These calculated values have been blurred a little, so none is exact

1. silicon, H_i defect next to the B_Si substitutional defect: approximate HSE06 binding energy (Fermi level at the conduction band's bottom) 0.29 eV
2. wurtzite GaN, nearest-neighbor pair of scandium replacing a gallium atom and an oxygen atom occupying a nitrogen site: approximate HSE06 binding energy (Fermi level at the conduction band's bottom) 0.55 eV